{"formula": "tetragonal Au8AgIn4AlSr", "sg": "P4/mmm", "xc": "ML-r²SCAN", "interband ε2 (5 eV)": 3.71}
{"formula": "SrAu6Sn2", "sg": "P4/mmm", "xc": "ML-r²SCAN", "interband ε2 (0.75 eV)": 37.4}